Machine-learning estimates, not calculations

Im-3m Na(110) on Cmc21 Rb2S3(010) was studied in ML-predicted r²SCAN+rVV10 (remark: this method failed a lab check: work of separation), where its work of separation equals 1.1 J/m².
Within ML-predicted r²SCAN+rVV10, sodium (110) on bismuth oxide (010) (remark: this method failed a lab check: a work of adhesion's change between two substrates) is found to have a work of separation of 0.6 J/m².